Predictions of a model fitted to DFT for materials that may not exist:

At the ML model of the study of adsorption in HSE06+D4 (starting from r2SCAN+rVV10's structures) level, the (21-30) face of RbNbS2 (space group P-6m2) shows a sulfur adsorption energy E_ads at the HSE06-D4 level of -1.82 eV. According to ML-RPBE, the (001) face of TaMn3Co4 (space group I4/mmm) has a RPBE-calculated carbon adsorption energy ΔE_C* of 0.91 eV. At the ML-RPBE level, the (001) surface of HfZr4C5 (space group I4/m) shows a RPBE-calculated hydrogen adsorption energy ΔE_H* of -0.51 eV. According to an ML model of the study of adsorption in HSE06+D4 (starting from r2SCAN+rVV10's structures), the (001) face of Ca2NbPt4Ge3 (space group P-4m2) has a sulfur adsorption energy E_ads at the HSE06-D4 level of -1.97 eV. According to an ML model of the study of adsorption in HSE06 (starting from r2SCAN's structures), the (101) surface of LaYSi (space group I4/mmm) has an OH adsorption energy (HSE06) of -2.54 eV. According to ML-RPBE, the (0001) surface of CsRb4CuP2 (space group P63/mmc) has a RPBE-calculated hydrogen adsorption energy ΔE_H* of 0.07 eV. At the ML-DFT-r2SCAN level, the (111) surface of Nb2CuSi3 (space group Fmmm) shows a S adsorption energy (r2SCAN) of -1.79 eV. At the ML model of the study of adsorption in HSE06 (starting from r2SCAN's structures) level, the (110) face of Ca8In2Al (space group C2/m) shows an Ead of S using HSE06 of -3.09 eV. At the ML-RPBE level, the (0001) face of S2VB5 (space group R-3m) shows a RPBE-calculated chlorine adsorption energy ΔE_Cl* of 0.81 eV. At the ML-DFT-r2SCAN level, the (12-32) face of Ti2Co4GaGe (space group R-3m) shows a H adsorption energy (r2SCAN) of -0.96 eV. According to an ML model of the study of adsorption in HSE06+D4 (starting from r2SCAN+rVV10's structures), the (001) face of SrZrO (space group P4/nmm) has a CO adsorption energy (HSE06+D4) of -1.34 eV. According to an ML model of the study of adsorption in HSE06+D4 (starting from r2SCAN's structures), the (112) surface of HfMnGe (space group I4/mmm) has an oxygen adsorption energy E_ads at the HSE06-D4 level of -2.06 eV. At the ML-RPBE level, the (112) face of Fe5Pt6Ga (space group Immm) shows a RPBE-calculated nitrogen adsorption energy ΔE_N* of 0.31 eV. According to ML-BEEF-vdW, on RPBE's structures, the (102) face of MgMnGeO4 (space group P4122) has an OH adsorption energy (BEEF-vdW) of -0.63 eV. At the ML model of the study of adsorption in HSE06 (starting from r2SCAN's structures) level, the (0001) face of Mg2Mo2Te (space group P-3m1) shows an Ead of C using HSE06 of 3.67 eV. At the ML-RPBE level, the (101) face of PdBi4 (space group P4/mmm) shows a RPBE-calculated nitrogen adsorption energy ΔE_N* of 1.76 eV. At the ML model of the study of adsorption in HSE06+D4 (starting from r2SCAN's structures) level, the (10-1) face of Sc5TiN6 (space group C2/m) shows a sulfur adsorption energy E_ads at the HSE06-D4 level of -0.97 eV. According to an ML model of the study of adsorption in HSE06 (starting from r2SCAN's structures), the (213) face of Sc5VTe4 (space group I4/m) has an Ead of C using HSE06 of 1.71 eV. At the ML-RPBE level, the (001) surface of NdNiO3 (space group Pnma) shows a RPBE-calculated nitrogen adsorption energy ΔE_N* of 1.79 eV. At the ML-RPBE level, the (0001) face of Sn3Pt2 (space group R-3m) shows a RPBE-calculated hydrogen adsorption energy ΔE_H* of 0.23 eV. At the ML-RPBE level, the (11-1) face of Zr2Sc4GaB5C2 (space group Pm) shows a RPBE-calculated hydrogen adsorption energy ΔE_H* of -0.99 eV. At the ML-RPBE level, the (010) face of La2Mg5Sn3 (space group Cmmm) shows a RPBE-calculated nitrogen adsorption energy ΔE_N* of -0.39 eV. According to ML-RPBE, the (0001) face of Zr3Al3Re5 (space group P63/mmc) has a RPBE-calculated nitrogen adsorption energy ΔE_N* of -1.27 eV. According to ML-RPBE, the (0001) face of W6Zn7 (space group R-3m) has a RPBE-calculated hydrogen adsorption energy ΔE_H* of -0.62 eV.